Estimated by a model fitted to DFT

According to ML-predicted HSE06, Cu substituting for Zr paired with S on the O sublattice at nearest-neighbour distance in monoclinic ZrO2 has a pair binding energy for a Fermi level at the host's own trapped hole's level of 2.96 eV.

At the surrogate HSE06 level, W in place of one Ga atom paired with a F_i interstitial in zinc-blende GaAs shows a neutral complex dissociation energy of 1.53 eV.